# Learned estimates of DFT results for known or invented materials

When Ca8Al3SnAu4 in Amm2 is calculated with ML-GGA-PBEsol, the ρ(300 K) is 63 μΩ-cm.

When Ta$_{4}$TeS$_{7}$ in P6$_{3}$mc, No. 186 is calculated with ML-r²SCAN, the ρ(300 K) is 185 μΩ-cm.

We ran ML-GGA-PBEsol on NbCuAg$_{8}$As$_{2}$Au in P4/nmm, No. 129 and found that its ρ(300 K) is 15 μΩ-cm.

When GeIrO$_{4}$ in P-42$_{1}$m, No. 113 is calculated with ML-GGA-PBEsol, the ρ(300 K) is 29 μΩ-cm.

When Pt$_{3}$Y$_{2}$Ge$_{5}$ in Cmc2$_{1}$, No. 36 is calculated with ML-r²SCAN, the ρ(300 K) is 60 μΩ-cm.

We ran ML-r²SCAN on Mg2ZnGe3 in P63/mmc and found that its ρ(300 K) is 50 μΩ-cm.

When Ca$_{2}$O$_{2}$Cu in C2/c, No. 15 is calculated with ML-r²SCAN, the ρ(300 K) is 32 μΩ-cm.

We ran ML-r²SCAN on Ca4SiIn3 in P2/c and found that its ρ(300 K) is 68 μΩ-cm.